ML-r2SCAN gives CsZrTiNbO7 [P-1] an E_b (hole polaron) of 405 meV.
ML-r2SCAN predicts that tetragonal ScTaGe2O8 [I-4m2, #119] has an E_b (hole polaron) of 344 meV.
ML-r2SCAN+rVV10 and r2SCAN gives orthorhombic Ba2ZnO3 [Pnma, #62] an E_b (hole polaron) of 256 meV.
ML-r2SCAN gives triclinic Ca2Nb2O7 [P-1, #2] an E_b (hole polaron) of 422 meV.
ML-r2SCAN predicts that triclinic FrNbRh6S10 [P-1, #2] has an E_b (hole polaron) of 13 meV.
ML-r2SCAN predicts that hexagonal Ni3La3(AlO3)5 [P63mc, #186] has an E_b (hole polaron) of 323 meV.
ML-r2SCAN predicts that monoclinic Be2Sn2Sb3P [C2, #5] has an E_b (hole polaron) of 2.6 meV.
ML-r2SCAN+rVV10 and r2SCAN predicts that rhombohedral TlLaS2 [R-3m, #166] has an E_b (hole polaron) of 45 meV.